# Machine-learning estimates for known or invented materials

When amorphous Nb51Al49 oxide is calculated with ML-r²SCAN+rVV10 (remark: a learned potential made the glass), the tensile modulus is 101 GPa.
When Cd(0001) on La2SiO5(100) (X1 oxyorthosilicate structure) is calculated with ML-r²SCAN+rVV10 with HSE06 band edges, the n-type Schottky barrier is 2.5 eV.
We ran ML-DFT-r2SCAN on F-doped Ta at 550 K and found that its grain boundary segregation free energy is -1.4 eV.
When Pnma Ir2Si(100) on Fm-3m MgO(100) is calculated with ML-r²SCAN+rVV10 with HSE06 band edges (remark: this method failed a lab check), the n-type Schottky barrier is 3.3 eV.
We ran ML-r²SCAN+rVV10 with HSE06 band edges on monolayer h-BN contacted by TiC(100) (remark: this method failed a lab check) and found that its n-type Schottky barrier is 3.1 eV.
When AlSb0.25As0.75/Ga0.6875In0.3125As, pseudomorphic on In0.375Ga0.625As(001) is calculated with ML-HSE06 + spin-orbit coupling (remark: this method failed a lab check), the ΔEv (AlAs0.75Sb0.25 relative to In0.3125Ga0.6875As) is -0.2 eV.
We ran ML-r²SCAN+U and HSE06 on AgFeNb2O7 in P2_1/c, No. 14 and found that its high-frequency relative permittivity is 5.3.
When WMo3Se2S6 in R3m, No. 160 is calculated with ML-HSE06+D3, the estimated band-gap energy is 1.1 eV.
When SrSnO3/Ca0.5Ba0.5SnO3, pseudomorphic on Ba0.5Pb0.5Hf0.75Sn0.25O3(001) is calculated with an ML model of a dielectric-dependent hybrid + spin-orbit coupling (remark: this method failed a lab check), the ΔEc (Ba0.5Ca0.5SnO3 relative to SrSnO3) is -0.4 eV.
We ran ML-r²SCAN+rVV10 on a film of Co(0001) on CrB-type YSi(010) (remark: this method failed a lab check) and found that its reversible work per unit area to separate the interface into two free surfaces is 2.7 J m⁻².
When La6In2C in Fm-3m is calculated with ML-DFT-r2SCAN, the intrinsic resistivity at 300 K is 136 μΩ-cm.
We ran ML-DFT-r2SCAN on Na2In2TeS6 in I4_1cd, No. 110 and found that its high-frequency relative permittivity is 6.6.
We ran ML-DFT-r2SCAN on F2RhZn2 in C2/m, No. 12 and found that its shear elastic modulus is 27 GPa.
When the CaW–a-HfO2 interface is calculated with ML-DFT-r2SCAN (remark: a learned potential made the glass), the rigid work of separation is 2.8 J m⁻².
When Cd0.5625Hg0.4375S/Al0.3125In0.6875P, pseudomorphic on InP(110) is calculated with ML-HSE06 + spin-orbit coupling (remark: this method failed a lab check), the ΔEv (Hg0.4375Cd0.5625S relative to In0.6875Al0.3125P) is -0.5 eV.
When CsScGe2MoO8 in P2_1/c, No. 14 is calculated with ML-DFT-r2SCAN, the electronic part of the relative permittivity at the r²SCAN level is 3.7.
We ran ML-DFT-HSE06 on glassy Si-Ca-Y-O (cation ratio Si:Ca:Y = 58:30:12) (remark: a learned potential made the glass) and found that its estimated Eg (with band tails) is 5.6 eV.
We ran ML-r²SCAN+rVV10 on AgMg2InSe4 in I-42m, No. 121 (T/K = 300) and found that its κL (isotopically pure) is 2.2 W/(m·K).
When a Sr2Al5Au3(11-20) slab in P3m1, No. 156 is calculated with ML-DFT-r2SCAN, the vacuum work function is 3.7 eV.
When crystalline Hf3Al on amorphous Al2O3 with 4.5 O/nm² between them is calculated with ML-DFT-r2SCAN (remark: a learned potential made the glass), the rigid work of separation is 2.8 J m⁻².
We ran ML-r²SCAN with HSE06 band edges on ReO3 on an AlP(001) substrate (remark: this method failed a lab check) and found that its n-type Schottky barrier is 1.3 eV.
We ran ML-DFT-r2SCAN on Zr2ON2 in P-3c1, No. 165 and found that its E_f is -2.3 eV per atom.
We ran ML-r²SCAN+rVV10 on a film of Hf(0001) on CrB-type VB(101) (remark: this method failed a lab check) and found that its reversible work per unit area to separate the interface into two free surfaces is 4.6 J m⁻².
We ran ML-DFT-r2SCAN on neutral v(Ba) in Rb2BaThO4 in P2/m, No. 10 (Ba-rich growth conditions) and found that its formation energy E_f is 7.5 eV.